Approximate values from a learned model for real and hypothetical materials

Ag_Cd in cubic CdO in Fm3̄m, no. 225 (in the growth regime where the defect forms most readily) was studied in ML-r2SCAN with HSE06 band edges (remark: further charges may be stable), where its energy of formation for net charge 0 with the electron chemical potential at the VBM equals 1.04 eV. Within ML-r2SCAN with HSE06 band edges, V_N in cubic Ba₂NF in Fd3̄m, no. 227 (in the growth regime where the defect forms most readily) (remark: further charges may be stable) is found to have an energy of formation for net charge 0 with the electron chemical potential at the VBM of 0.96 eV. V_O in rhombohedral SrHf₄(PO₄)₆ in R3̄, no. 148 (in the growth regime where the defect forms most readily) was studied in ML-r2SCAN with HSE06 band edges (remark: further charges may be stable), where its energy of formation for net charge 0 with the electron chemical potential at the VBM equals 1.47 eV. Te_S in monoclinic TiS₃ in P2₁/m, no. 11 (in the growth regime where the defect forms most readily) was studied in ML-r2SCAN+rVV10 with HSE06 band edges (remark: further charges may be stable), where its energy of formation for net charge 0 with the electron chemical potential at the VBM equals 1.13 eV. P_Ga in monoclinic InGa₂P₃ in Cc, no. 9 (in the growth regime where the defect forms most readily) was studied in ML-r2SCAN+rVV10 with HSE06 band edges (remark: further charges may be stable), where its energy of formation for net charge 0 with the electron chemical potential at the VBM equals 2.12 eV. Ni on W's site in WSe2 in P63/mmc (in the growth that favours it most) was studied in ML-r2SCAN+rVV10 with HSE06 band edges (remark: further charges may be stable), where its energy of formation for net charge 0 with the electron chemical potential at the VBM equals 2.53 eV. V_F in cubic CdSr₃F₈ in Pm3̄m, no. 221 (in the growth regime where the defect forms most readily) was studied in ML-r2SCAN with HSE06 band edges (remark: further charges may be stable), where its energy of formation for net charge 0 with the electron chemical potential at the VBM equals 1.57 eV. Within ML-r2SCAN+rVV10 with HSE06 band edges, V on Al's site in LaAl3Te6 in P21/m (in the growth that favours it most) (remark: further charges may be stable) is found to have an energy of formation for net charge 0 with the electron chemical potential at the VBM of 0.47 eV. O vacancy in GaTaO4 in C2/m (in the growth that favours it most) was studied in ML-r2SCAN with HSE06 band edges (remark: further charges may be stable), where its energy of formation for net charge 0 with the electron chemical potential at the VBM equals 2.15 eV. Within ML-r2SCAN+rVV10 with HSE06 band edges, P_Se in monoclinic HfSe₃ in P2₁/m, no. 11 (in the growth regime where the defect forms most readily) (remark: further charges may be stable) is found to have an energy of formation for net charge 0 with the electron chemical potential at the VBM of 1.64 eV. Cl_O in anti-Ruddlesden–Popper Ca₄Bi₂O (in the growth regime where the defect forms most readily) was studied in ML-r2SCAN+rVV10 with HSE06 band edges (remark: further charges may be stable), where its energy of formation for net charge 0 with the electron chemical potential at the VBM equals 1.33 eV. As on Sb's site in TaRuSb in F-43m (in the growth that favours it most) was studied in ML-r2SCAN with HSE06 band edges (remark: further charges may be stable), where its energy of formation for net charge 0 with the electron chemical potential at the VBM equals 0.26 eV. Within ML-r2SCAN with HSE06 band edges, Cr_Nb in triclinic Ba₃Nb₂O₂(PO₄)₄ in P1̄, no. 2 (in the growth regime where the defect forms most readily) (remark: further charges may be stable) is found to have an energy of formation for net charge 0 with the electron chemical potential at the VBM of 0.53 eV. Hᵢ in cubic ZrNiSn in F4̄3m, no. 216 (in the growth regime where the defect forms most readily) was studied in ML-r2SCAN with HSE06 band edges (remark: further charges may be stable), where its energy of formation for net charge 0 with the electron chemical potential at the VBM equals 1.20 eV. Cl_O in orthorhombic Y₂Se₃O₁₂ in Pbcn, no. 60 (in the growth regime where the defect forms most readily) was studied in ML-r2SCAN with HSE06 band edges (remark: further charges may be stable), where its energy of formation for net charge 0 with the electron chemical potential at the VBM equals 1.82 eV. Mg_Y in orthorhombic YAgSe₂ in P2₁2₁2₁, no. 19 (in the growth regime where the defect forms most readily) was studied in ML-r2SCAN with HSE06 band edges (remark: further charges may be stable), where its energy of formation for net charge 0 with the electron chemical potential at the VBM equals 0.90 eV. Li_S in monoclinic Ac₄N₂Se₂S in C2/m, no. 12 (in the growth regime where the defect forms most readily) was studied in ML-r2SCAN with HSE06 band edges (remark: further charges may be stable), where its energy of formation for net charge 0 with the electron chemical potential at the VBM equals 1.11 eV. Within ML-r2SCAN with HSE06 band edges, Yb_Ge in monoclinic Cu₂CdGeTe₂S₂ in C2, no. 5 (in the growth regime where the defect forms most readily) (remark: further charges may be stable) is found to have an energy of formation for net charge 0 with the electron chemical potential at the VBM of 2.10 eV. Mg_Cu in monoclinic YCuSe₂ in C2/m, no. 12 (in the growth regime where the defect forms most readily) was studied in ML-r2SCAN with HSE06 band edges (remark: further charges may be stable), where its energy of formation for net charge 0 with the electron chemical potential at the VBM equals 2.10 eV. Within ML-r2SCAN with HSE06 band edges, N_S in tetragonal Ag₂BeGeS₄ in I4̄, no. 82 (in the growth regime where the defect forms most readily) (remark: further charges may be stable) is found to have an energy of formation for net charge 0 with the electron chemical potential at the VBM of 2.99 eV. Tb_Mg in orthorhombic MgGeN₂ in Pna2₁, no. 33 (in the growth regime where the defect forms most readily) was studied in ML-r2SCAN with HSE06 band edges (remark: further charges may be stable), where its energy of formation for net charge 0 with the electron chemical potential at the VBM equals 3.15 eV. Er_Sr in monoclinic Sr₂GaGeN in P2₁/m, no. 11 (in the growth regime where the defect forms most readily) was studied in ML-r2SCAN+rVV10 with HSE06 band edges (remark: further charges may be stable), where its energy of formation for net charge 0 with the electron chemical potential at the VBM equals 1.06 eV. Within ML-r2SCAN+rVV10 with HSE06 band edges, Cl on Se's site in GeSe2 in P21/c (in the growth that favours it most) (remark: further charges may be stable) is found to have an energy of formation for net charge 0 with the electron chemical potential at the VBM of 1.13 eV. Mg_Zn in tetragonal MgZn₃Te₄ in I4̄2m, no. 121 (in the growth regime where the defect forms most readily) was studied in ML-r2SCAN with HSE06 band edges (remark: further charges may be stable), where its energy of formation for net charge 0 with the electron chemical potential at the VBM equals 0.00 eV. Al_Mg in monoclinic AgMgGaSe₃ in Cm, no. 8 (in the growth regime where the defect forms most readily) was studied in ML-r2SCAN+rVV10 with HSE06 band edges (remark: further charges may be stable), where its energy of formation for net charge 0 with the electron chemical potential at the VBM equals 0.90 eV. Li on Sr's site in SrSnO3 in Pnma (in the growth that favours it most) was studied in ML-r2SCAN with HSE06 band edges (remark: further charges may be stable), where its energy of formation for net charge 0 with the electron chemical potential at the VBM equals 2.51 eV. Nb_Hf in orthorhombic Ca₂Al₂Hf₂O₉ in Pbcn, no. 60 (in the growth regime where the defect forms most readily) was studied in ML-r2SCAN with HSE06 band edges (remark: further charges may be stable), where its energy of formation for net charge 0 with the electron chemical potential at the VBM equals 1.31 eV. Sb_Sn in tetragonal Mg₂SnSiP₄ in I4̄, no. 82 (in the growth regime where the defect forms most readily) was studied in ML-r2SCAN with HSE06 band edges (remark: further charges may be stable), where its energy of formation for net charge 0 with the electron chemical potential at the VBM equals 1.51 eV. Ti_Al in cubic Ga₇AlAs₈ in F4̄3m, no. 216 (in the growth regime where the defect forms most readily) was studied in ML-r2SCAN with HSE06 band edges (remark: further charges may be stable), where its energy of formation for net charge 0 with the electron chemical potential at the VBM equals 1.66 eV. Dy_Zr in tetragonal Zr₃SiO₈ in I4̄2m, no. 121 (in the growth regime where the defect forms most readily) was studied in ML-r2SCAN with HSE06 band edges (remark: further charges may be stable), where its energy of formation for net charge 0 with the electron chemical potential at the VBM equals 1.78 eV. O_S in tetragonal Sr₂CuInO₃S in P4/nmm, no. 129 (in the growth regime where the defect forms most readily) was studied in ML-r2SCAN with HSE06 band edges (remark: further charges may be stable), where its energy of formation for net charge 0 with the electron chemical potential at the VBM equals 0.89 eV. Mg on Al's site in CdAlSbTe in R3m (in the growth that favours it most) was studied in ML-r2SCAN+rVV10 with HSE06 band edges (remark: further charges may be stable), where its energy of formation for net charge 0 with the electron chemical potential at the VBM equals 1.41 eV.